| formula | symmetry | system | theory | remark | result |
|---|---|---|---|---|---|
| cadmium aluminum selenide (Cd2Al2Se5) | P-3m1 | interstitial Se, in the growth that favours it most | ML-r2SCAN+rVV10 with HSE06 band edges | further charges may be stable | defect formation enthalpy with the Fermi energy at midgap 1.29 eV |
| orthorhombic AGS | - | Cl substituting for S, in the growth that favours it most | ML-r2SCAN with HSE06 band edges | further charges may be stable | defect formation enthalpy with the Fermi energy at midgap 0.64 eV |
| ZnInAsSe | R3m | C in an interstitial position | an ML model of the study of a defect (r2SCAN+rVV10, against HSE06's band edges) | further charges may be stable | defect formation energy E_f (EF at midgap, most favorable chemical potentials) 4.39 eV |
| BiCoC3O3 | I41/amd | Ge substituting for Bi | an ML model of the study of a defect (r2SCAN+rVV10, against HSE06's band edges) | further charges may be stable | defect formation energy E_f (EF at midgap, most favorable chemical potentials) 1.68 eV |